Estimates, from a fitted model

# ML-estimated Debye temperature [kelvin]; ML-estimated formation enthalpy [eV/atom]
La2MnCrO6 437 -3.08
Tb3Ru2Ge3 306 -0.84
AgCd2AlSe4 193 -0.70
LaGa0.28Cu0.12Te2 196 -1.45
Al1.01Fe0.005Co0.49Ni0.495 537 -0.60
YbRh0.7Pd1.3Pb (Fm-3m) 167 -0.65
Ho3Al4Cu4 322 -0.47
EuMgGe 270 -0.70
BaCu0.93Ag0.93P2 271 -0.61
GdCo2Al9 (P6/mmm) 473 -0.41
Nd2Ir9Se9O8 261 -0.96
LaFePO0.8F0.2 357 -2.14
Ti3RhIn 339 -0.49
KBSe2 163 -0.73
Li0.285Cu0.015TaS2 257 -1.27
Si6Rh4Pd3 379 -0.69